Surrogate-model predictions

Within ML-predicted r2SCAN+rVV10, a tetragonal Sr<sub>2</sub>Nb<sub>5</sub>O<sub>9</sub>(001)/trigonal calcium magnesium nitride (0001) junction (remark: this method failed a lab check: work of separation) is found to have a work of separation of 1.65 J/m².
P21/m TaSe3(001) on I4/mmm Pt2Si(112) was studied in ML-predicted r2SCAN+rVV10, where its work of separation equals 1.05 J/m².
Within ML-predicted r2SCAN+rVV10, a cubic vanadium dihydride (110)/1T-PtTe<sub>2</sub>(0001) junction is found to have a work of separation of 1.22 J/m².
Within ML-predicted r2SCAN+rVV10, a delafossite PtCoO<sub>2</sub>(0001)/face-centered cubic silver(110) junction is found to have a work of separation of 3.31 J/m².
Within ML-predicted r2SCAN+rVV10, a D0a Cu<sub>3</sub>Al(001)/tetragonal zirconium silicon selenide (001) junction is found to have a work of separation of 0.85 J/m².
a film of chromium(110) on ruthenium diboride-structured ruthenium diboride (110) was studied in ML-predicted r2SCAN+rVV10 (remark: this method has passed no lab check, and failed one on pairs that react), where its work of separation equals 4.81 J/m².
a Fe2P-type palladium silicide (10-10)/B2 NdZn(110) junction was studied in ML-predicted r2SCAN+rVV10, where its work of separation equals 2.9 J/m².
an orthorhombic tungsten ditelluride (001)/cubic TmAu(100) junction was studied in ML-predicted r2SCAN+rVV10, where its work of separation equals 1.56 J/m².
a tetragonal zinc fluoride (100)/sulvanite-type copper vanadium selenide (110) junction was studied in ML-predicted r2SCAN+rVV10, where its work of separation equals 0.58 J/m².
a hexagonal zirconium(0001)/cubic ruthenium aluminide (111) junction was studied in ML-predicted r2SCAN+rVV10, where its work of separation equals 5.42 J/m².
a monoclinic tantalum triselenide (001)/cubic TiIr<sub>3</sub>(111) junction was studied in ML-predicted r2SCAN+rVV10, where its work of separation equals 2.22 J/m².
Within ML-predicted r2SCAN+rVV10, a cubic Cu<sub>3</sub>Au(100)/face-centered cubic palladium(100) junction is found to have a work of separation of 3.95 J/m².
Within ML-predicted r2SCAN+rVV10, a L12 trinickel silicide (110)/α-Ti<sub>2</sub>Se(110) junction is found to have a work of separation of 4.47 J/m².
Within ML-predicted r2SCAN+rVV10, a cubic platinum diphosphide (110)/hexagonal tungsten diselenide (0001) junction is found to have a work of separation of 0.35 J/m².
Fm-3m Pd(110) on Im-3m W(110) was studied in ML-predicted r2SCAN+rVV10, where its work of separation equals 5.17 J/m².
a film of copper(111) on molybdenum disilicide-structured molybdenum disilicide (110) was studied in ML-predicted r2SCAN+rVV10 (remark: this method has passed no lab check, and failed one on pairs that react), where its work of separation equals 3.29 J/m².
Within ML-predicted r2SCAN+rVV10, Pmn21 WTe2(001) on Pm-3m BaZrO3(110) (remark: this method failed a lab check: work of separation) is found to have a work of separation of 0.31 J/m².
a tetragonal SrGa<sub>4</sub>(112)/tetragonal diplatinum silicide (100) junction was studied in ML-predicted r2SCAN+rVV10, where its work of separation equals 2.24 J/m².
a cubic sodium chloride (100)/α-Li<sub>2</sub>O(111) junction was studied in ML-predicted r2SCAN+rVV10, where its work of separation equals 0.26 J/m².
Pca21 ZrO2(100) on Fm-3m LuN(100) was studied in ML-predicted r2SCAN+rVV10, where its work of separation equals 1.73 J/m².
a rhombohedral Pd<sub>20</sub>Te<sub>7</sub>(01-12)/CsCl-type TbMg(100) junction was studied in ML-predicted r2SCAN+rVV10, where its work of separation equals 3.38 J/m².
an orthorhombic Ti<sub>6</sub>Ge<sub>5</sub>(110)/cubic hafnium dodecaboride (111) junction was studied in ML-predicted r2SCAN+rVV10, where its work of separation equals 4.81 J/m².
a rhombohedral thallium bismuth telluride (0001)/rhombohedral strontium nitride iodide (10-14) junction was studied in ML-predicted r2SCAN+rVV10, where its work of separation equals 0.34 J/m².
Within ML-predicted r2SCAN+rVV10, a film of calcium(111) on ilmenite-structured zinc metatitanate (0001) (remark: this method failed a lab check: a work of adhesion's change between two substrates) is found to have a work of separation of 2.2 J/m².